A machine-learned model estimated all of the following values to approximate the stated functional; they are not calculations or measurements. Some random noise has been added.

Note on Au at an interstitial site at the Si(111) face beneath a layer of CaAl2 (remark: an idealized interface): interfacial dopant segregation energy with ML-estimated DFT (r2SCAN) is -2.7 eV.
Modelling In on a host lattice site at the junction of Os and Ge(001) (remark: an idealized interface) with ML-estimated DFT (r2SCAN), one finds that the segregation energy is about -0.64 eV.
For one Ge atom in place of a host Si atom at an interface site in the TaCr2 (relaxed from COD 1527318)/Si(111) stack (remark: an idealized interface), the ML-estimated DFT (r2SCAN) bulk-to-interface segregation energy is -0.3 eV.
Going by ML-estimated DFT (r2SCAN), the segregation energy per dopant atom for a single Au interstitial at the YC2/Si(110) interface (remark: an idealized interface) should be about -3.5 eV.
For an interstitial Au atom at the interface of NiGe on Si(110) (remark: an idealized interface), the interface segregation energy (lowest-energy interface site minus semiconductor bulk site) expected from ML-estimated DFT (r2SCAN) is -2.51 eV.
The bulk-to-interface transfer energy (dopant energy at the best interface site minus that in the semiconductor) that ML-estimated DFT (r2SCAN) assigns to the Zn_Si substitutional defect at the Sr/Si(111) interface (remark: an idealized interface) is -1.5 eV.
Note that the ML-estimated DFT (r2SCAN) interface segregation energy (lowest-energy interface site minus semiconductor bulk site) for the Fe interstitial at the Si(111) face beneath a layer of Pt2Sn3 (remark: an idealized interface) is -1.2 eV.
Applied to Se occupying one Si site in the interfacial region of HfGe2 (C49)/Si(001) (remark: an idealized interface), ML-estimated DFT (r2SCAN) gives the bulk-to-interface transfer energy (dopant energy at the best interface site minus that in the semiconductor) as -2.3 eV.
